Estimates, from a fitted model

ML-estimated band gap [eV]
Cs3CoP2 | 0.93
Zn1.85Be0.15SbN3 | 1.80
Al4HgSb4Te | 1.37
Co(GeP)3 | 0.87
Rb3Gd(AsS4)2 | 2.28
ZnTe0.45Se0.35S0.2 (#225) | 2.07
NaInSe0.34S1.66 | 2.86
RbCd4Ga5Te12 | 1.60
Al1.02In1.96Ga1.02N0.4P3.6 | 1.88
K2Te4NiCu | 0.41
Nb3In7Ru3Se24 | 0.85
Cu1.95Cs0.05CdSiTe4 | 1.42
CsGaTe1.75S0.25 (#15) | 1.84
In0.4Al0.6Br3 (#148) | 3.71
Y2SeI2O11 | 4.27
Cs1.92Ag0.08MgSi3Se8 | 2.68
LiBa2Sb3O10 | 3.75
Ag2HgGeS4 | 1.82
HgAl2Te4 | 1.79
AgH2C2N2.7Te0.3 | 3.55
Ag0.06BCu0.94S2 | 3.54
LiTl3TiS4 | 1.92
As0.3V1.7Zn3O8 | 3.00
Pb0.4Ca0.3Ba0.12Sr0.18MoO4 | 3.49